Estimated by a model fitted to DFT

{"formula": "α-Al2O3", "case": "substitutional C on the Al site adjacent to a single Cd atom replacing Al", "xc": "surrogate HSE06", "remark": "shallow levels aren't counted", "transition level above valence band (-4/-6) [eV]": 7.16}
{"formula": "HfZrO4", "sg": "Pc", "case": "tungsten replacing a zirconium atom beside strontium substituting for hafnium, an ordered alloy", "xc": "ML-predicted HSE06", "remark": "shallow levels aren't counted", "E(-1/-2) − E_VBM [eV]": 3.96}
{"formula": "monoclinic HfO2", "case": "Be at a site normally held by Hf paired with La at a site normally held by Hf at nearest-neighbour distance", "xc": "ML-HSE06", "remark": "shallow levels aren't counted", "position of the 0/-1 level above the VBM [eV]": 1.05}
{"formula": "3C-SiC", "case": "C_Si-Cr_i complex", "xc": "ML-estimated HSE06", "remark": "shallow levels aren't counted", "+3/+2 level, VBM-referenced [eV]": 0.4}
{"formula": "monoclinic ZrO2", "case": "substitutional Ag on the Zr site as a nearest neighbour of substitutional Na on the Zr site", "xc": "ML-estimated HSE06", "remark": "shallow levels aren't counted", "thermodynamic charge transition level (-5/-6) from the valence band [eV]": 2.7}
{"formula": "β-Ga2O3", "case": "single N atom replacing O in the first coordination shell of B at a site normally held by Ga", "xc": "ML-HSE06", "remark": "shallow levels aren't counted", "transition level above valence band (0/-1) [eV]": 2.65}
{"formula": "Si-I", "case": "Cl_i-Na_i complex", "xc": "surrogate HSE06", "remark": "shallow levels aren't counted", "+1/0 thermodynamic level (from VBM) [eV]": 0.86}
{"formula": "low quartz (SiO2)", "case": "nearest-neighbour configuration of a single Be interstitial and substitutional Hf on the Si site", "xc": "estimated HSE06", "remark": "shallow levels aren't counted", "0/-1 level, VBM-referenced [eV]": 7.75}